Estimated by a model fitted to DFT

[ML-r2SCAN+rVV10] SrNb4O6(001) grown on cubic TaN(100): work of separation = 1.3 J/m²
[ML-r2SCAN+rVV10] Al(001) coating on BaSO4(100) (remark: this method failed a lab check: a work of adhesion's change between two substrates): work of separation = 0.5 J/m²
[ML-r2SCAN+rVV10] V(100) grown on Pt(100): work of separation = 5.7 J/m²
[ML-r2SCAN+rVV10] C2/m TiO(001) on P63/mmc Re(0001): work of separation = 3.1 J/m²
[ML-r2SCAN+rVV10] Rh(110) grown on BaNiF6(10-10) (remark: this method failed a lab check: work of separation): work of separation = 1.4 J/m²
[ML-r2SCAN+rVV10] Mo3Ga(100) grown on ferroelectric orthorhombic HfO2(110) (remark: this method failed a lab check: work of separation): work of separation = 2.7 J/m²
[ML-r2SCAN+rVV10] Rb2HgO2(001) grown on BaO2(001): work of separation = 0.2 J/m²
[ML-r2SCAN+rVV10] I4/mmm Mn2Au(110) on P42/mnm MoO2(101): work of separation = 2.2 J/m²
[ML-r2SCAN+rVV10] HgPo(100) grown on BaSnO3(100) (remark: this method failed a lab check: work of separation): work of separation = 0.7 J/m²
[ML-r2SCAN+rVV10] Pm-3n Nb3Te(100) on Pm-3m LuMg(100): work of separation = 3.2 J/m²
[ML-r2SCAN+rVV10] Li(110) coating on baddeleyite-structured ZrO2(001) (remark: this method failed a lab check: a work of adhesion's change between two substrates): work of separation = 1.5 J/m²
[ML-r2SCAN+rVV10] TlI(001) grown on K2PtCl4(001): work of separation = 0.3 J/m²